Machine-learning estimates, not calculations

[estimated r2SCAN+rVV10] ScAl3(111) (Pm-3m)/NbPd3(112) (I4/mmm) interface: work of separation = 3.96 J/m²
[estimated r2SCAN+rVV10] Fm-3m Pb(100) on Pnnm FeAs2(010) (remark: this method failed a lab check: work of separation): work of separation = 0.96 J/m²
[estimated r2SCAN+rVV10] Re(0001) on SiO2(110) (rutile structure) (remark: this method failed a lab check: a work of adhesion's change between two substrates): work of separation = 1.22 J/m²
[estimated r2SCAN+rVV10] P63/mmc Mo2GaC(0001) on P42/mnm RuO2(101): work of separation = 4.48 J/m²
[estimated r2SCAN+rVV10] Fm-3m PbSe(100) on P-4m2 InGaAs2(100) [zincblende (110)]: work of separation = 0.41 J/m²
[estimated r2SCAN+rVV10] TiO(001) (C2/m)/LiTl(111) (Pm-3m) interface: work of separation = 1.61 J/m²
[estimated r2SCAN+rVV10] TaS2(0001) (P63/mmc)/YPt3(100) (Pm-3m) interface: work of separation = 1.97 J/m²
[estimated r2SCAN+rVV10] V2GaC(0001) (P63/mmc)/RbLaS2(0001) (R-3m) interface (remark: this method failed a lab check: work of separation): work of separation = 0.39 J/m²
[estimated r2SCAN+rVV10] SbI3(0001) (R-3)/SnS2(0001) (P-3m1) interface: work of separation = 0.2 J/m²
[estimated r2SCAN+rVV10] WSi2(110) (I4/mmm)/V2AlC(0001) (P63/mmc) interface: work of separation = 5.29 J/m²
[estimated r2SCAN+rVV10] K(110) on CaZrO3(001) (orthorhombic perovskite structure) (remark: this method failed a lab check: a work of adhesion's change between two substrates): work of separation = 0.47 J/m²
[estimated r2SCAN+rVV10] Nb3Se4(10-10) (P63/m)/NbFeSb(110) (F-43m) interface (remark: this method failed a lab check: work of separation): work of separation = 1.55 J/m²
[estimated r2SCAN+rVV10] RuSb2(110) (Pnnm)/MgH2(110) (P42/mnm) interface: work of separation = 0.46 J/m²
[estimated r2SCAN+rVV10] R32 Ni3S2(10-11) on Fm-3m CaF2(111) (remark: this method failed a lab check: work of separation): work of separation = 0.35 J/m²
[estimated r2SCAN+rVV10] Pt2Si(101) (I4/mmm)/ScGe(001) (Cmcm) interface: work of separation = 2.66 J/m²
[estimated r2SCAN+rVV10] TaIr3(100) (Pm-3m)/V3Sn(100) (Pm-3n) interface: work of separation = 5.15 J/m²
[estimated r2SCAN+rVV10] CuZn(110) on YTaO4(−111) (M′-fergusonite structure) (remark: this method failed a lab check: a work of adhesion's change between two substrates): work of separation = 0.68 J/m²
[estimated r2SCAN+rVV10] Ca4As2O(103) (I4/mmm)/CdTe(110) (F-43m) interface: work of separation = 0.82 J/m²
[estimated r2SCAN+rVV10] W2C(111) (Pbcn)/CaH2(100) (Pnma) interface (remark: this method failed a lab check: work of separation): work of separation = 2.38 J/m²
[estimated r2SCAN+rVV10] ErMg(100) (Pm-3m)/InS(100) (Pnnm) interface (remark: this method failed a lab check: work of separation): work of separation = 3.17 J/m²
[estimated r2SCAN+rVV10] LaPt2(110) (Fd-3m)/CsS(011) (Immm) interface (remark: this method failed a lab check: work of separation): work of separation = 0.89 J/m²
[estimated r2SCAN+rVV10] HoAs(100) (Fm-3m)/LiTl(110) (Pm-3m) interface: work of separation = 0.98 J/m²
[estimated r2SCAN+rVV10] C(100) (Fd-3m)/K3AuO(110) (Pm-3m) interface: work of separation = 1.06 J/m²
[estimated r2SCAN+rVV10] I4/mmm In(001) on F-43m ZnS(100) (remark: this method failed a lab check: work of separation): work of separation = 0.97 J/m²
[estimated r2SCAN+rVV10] HfSiS(001) (P4/nmm)/CaGeN2(001) (I-42d) interface (remark: this method failed a lab check: work of separation): work of separation = 0.71 J/m²
[estimated r2SCAN+rVV10] Ni3P(110) (I-4)/KTbS2(10-14) (R-3m) interface (remark: this method failed a lab check: work of separation): work of separation = 1.09 J/m²
[estimated r2SCAN+rVV10] MoN(10-11) (P63mc)/Ta3S2(010) (Aem2) interface: work of separation = 1.61 J/m²
[estimated r2SCAN+rVV10] Mo3Al2C(100) (P4132)/AlF3(01-12) (R-3c) interface (remark: this method failed a lab check: work of separation): work of separation = 1.03 J/m²
[estimated r2SCAN+rVV10] MoO2(101) (P42/mnm)/Ta2GaC(0001) (P63/mmc) interface: work of separation = 3.84 J/m²
[estimated r2SCAN+rVV10] Na(110) (Im-3m)/BaBiO3(010) (C2/m) interface (remark: this method failed a lab check: work of separation): work of separation = 1.6 J/m²
[estimated r2SCAN+rVV10] Pm-3m KMgH3(100) on R-3c LaAlO3(01-12): work of separation = 2.68 J/m²
[estimated r2SCAN+rVV10] RuAl(110)–RhSi(110) interface (remark: this method has passed no lab check, and failed one on pairs that react): work of separation = 3.59 J/m²